Estimates from a network trained on simulations for real and hypothetical materials:

[ML-r2SCAN] Zr3Ga4CoBi3S10 [P4mm]: bulk modulus B_0 = 54 GPa
[ML-r2SCAN] La3MoO6 [R-3]: bulk modulus B_0 = 128 GPa
[ML-r2SCAN with HSE06 band edges] Li6AcSb3 [R-3m], C on Sb's site (remark: further charges may be stable): (0/1-) level relative to the valence band maximum = 0.05 eV
[an ML model of a dielectric-dependent hybrid with spin–orbit coupling] KTa0.5Sb0.5O3/KNbO3 interface grown on YLuO3(001) (remark: this method failed a lab check): valence band lineup (KTa0.5Sb0.5O3 measured from KNbO3) = -0.50 eV
[ML-HSE06 with spin–orbit coupling] InGaAs (In fraction 0.1875)/Al0.8125Ga0.1875As0.375Sb0.625 interface grown on InP(001) (remark: this method failed a lab check): valence band lineup (In0.1875Ga0.8125As measured from Al0.8125Ga0.1875As0.375Sb0.625) = -0.07 eV
[ML-r2SCAN+rVV10] Pbca HfO2(001) on Pm-3m VRh3(100) (remark: this method failed a lab check): ideal work of separation = 3.34 J m-2
[ML-r2SCAN+rVV10] Zr4CuC6O21 [Ibam] (remark: without LO-TO splitting): top zone-centre optical mode = 1598 cm^-1
[ML-r2SCAN] InSbIr2Ru2Pt [Pmn2_1]: plasma frequency = 3.44 eV
[ML-HSE06 with spin–orbit coupling] In0.5Ga0.5Sb/AlAs0.5625Sb0.4375 on InP(001) (remark: this method failed a lab check): valence band lineup (In0.5Ga0.5Sb measured from AlAs0.5625Sb0.4375) = 1.14 eV
[an ML model of a dielectric-dependent hybrid with spin–orbit coupling] SrHfO3/BaZr0.75Sn0.25O3 interface grown on LaScO3(001) (remark: this method failed a lab check): conduction band lineup (BaZr0.75Sn0.25O3 measured from SrHfO3) = -0.64 eV
[ML-r2SCAN+rVV10] amorphous Ti0.83Y0.17O1.915 (remark: a learned potential made the glass): energy of formation ΔE_f = -3.43 eV/atom
[ML-r2SCAN+rVV10] amorphous Si0.49Mg0.24Ti0.2B0.07O1.725 (remark: a learned potential made the glass): energy of formation ΔE_f = -3.00 eV/atom
[ML-r2SCAN] Ru4PdAl5 [P4/mmm]: formation energy = -0.78 eV/atom
[ML-r2SCAN+U] SrNi4O8 [P-1]: formation energy = -1.25 eV/atom
[ML-r2SCAN+rVV10] film of Ta(110) on wurtzite-structured AlN(11−20) (remark: this method failed a lab check): ideal work of separation = 2.74 J m-2
[ML-r2SCAN+rVV10 with HSE06 band edges] monolayer PbI2 on Ag(100) (remark: this method failed a lab check): electron barrier height = -0.25 eV
[ML-r2SCAN+rVV10] La4O4Se3(110) [Amm2] deposited on InGaO3(0001) [P6_3/mmc] (remark: this method failed a lab check): ideal work of separation = 1.37 J m-2
[ML-r2SCAN] GeW2B [Pmmn], (107) surface: specific surface energy = 1.96 J m-2
[ML-r2SCAN+rVV10 with HSE06 band edges] Na2Ga2Te2SeS [P-1], Zn on Ga's site, in the growth that favours it most (remark: further charges may be stable): defect formation energy E^f for a mid-gap Fermi level = 0.39 eV
[ML-r2SCAN+rVV10] FeRhSe3 [Pmm2]: formation energy = -0.39 eV/atom
[ML-r2SCAN] ScGa/AlSb(110) Schottky junction: interfacial energy γ = 0.23 J m-2
[ML-r2SCAN+rVV10 with HSE06 band edges] V(110) contact to ML Bi2Se3 (remark: this method failed a lab check): electron barrier height = -0.40 eV
[ML-r2SCAN] HfNi2Ga/SiGe(100) Schottky junction: interfacial energy γ = 0.49 J m-2
[ML-r2SCAN+rVV10] film of Hf(0001) on CrB-structured TaB(111) (remark: this method failed a lab check): ideal work of separation = 4.63 J m-2
[ML-r2SCAN] Ta4C [I41/amd]: formation energy = -0.34 eV/atom
[ML-r2SCAN] AcGaO3 [Pnma], (112) surface: specific surface energy = 1.24 J m-2
[ML-r2SCAN] RbLaSiTe4 [P2_1/m], (012) surface, from the bulk band edges: VBM depth below vacuum = 4.62 eV
[ML-r2SCAN+rVV10] KAsS3 [P2_1/m]: predicted E_g = 1.71 eV
[ML-r2SCAN+rVV10 with HSE06 band edges] CdGaSbS [R3m], Sb on S's site, in the growth that favours it most (remark: further charges may be stable): defect formation energy E^f for a mid-gap Fermi level = 0.28 eV
[ML-HSEsol] V2HgBi4Se11 [P1]: static relative permittivity = 35.4
[ML-r2SCAN] BaCu2O2 [I41/amd], (100) surface: VBM depth below vacuum = 3.40 eV
[ML-r2SCAN] ErCoAl [Amm2], (100) surface: work function = 3.36 eV